1. film of cubic TaN(100) on rhombohedral ScBO3(10-11): ML-r2SCAN+rVV10 (remark: this method failed a lab check) work of separation 1.3 J/m²
2. film of cubic NaBr(100) on tetragonal ZnP2(001): ML-r2SCAN+rVV10 (remark: this method failed a lab check) work of separation 0.3 J/m²
3. P21/m HfS3(001) on Pnma CaTiO3(001): ML-r2SCAN+rVV10 (remark: this method failed a lab check) work of separation 0.4 J/m²
4. film of cubic Li2O(111) on tetragonal InGaP2(112) [zincblende (110)]: ML-r2SCAN+rVV10 (remark: this method failed a lab check) work of separation 0.4 J/m²
5. P63/mmc Nb4AlC3(0001) on Fm-3m PbSe(100): ML-r2SCAN+rVV10 (remark: this method failed a lab check) work of separation 2.5 J/m²
6. I-43d Sc4C3(100) on Fm-3m Na2Te(110): ML-r2SCAN+rVV10 (remark: this method failed a lab check) work of separation 1.0 J/m²
7. film of hexagonal MoC(10-10) on cubic BaZrO3(100): ML-r2SCAN+rVV10 (remark: this method failed a lab check) work of separation 1.4 J/m²
8. P4/mmm MnIr(110) on Fm-3m Cu(100): ML-r2SCAN+rVV10 (remark: this method failed a lab check) work of separation 3.8 J/m²
9. Fm-3m CaO(100) on Pbam Ru5Si3(010): ML-r2SCAN+rVV10 (remark: this method failed a lab check) work of separation 1.3 J/m²
10. film of orthorhombic SrRuO3(100) on hexagonal NbN(10-11), lattice match 4: ML-r2SCAN+rVV10 (remark: this method failed a lab check) work of separation 4.3 J/m²
11. film of cubic Ac(110) on cubic HfN(100): ML-r2SCAN+rVV10 (remark: this method failed a lab check) work of separation 1.5 J/m²
12. film of cubic PbTe(100) on cubic LiZnP(110): ML-r2SCAN+rVV10 (remark: this method failed a lab check) work of separation 0.5 J/m²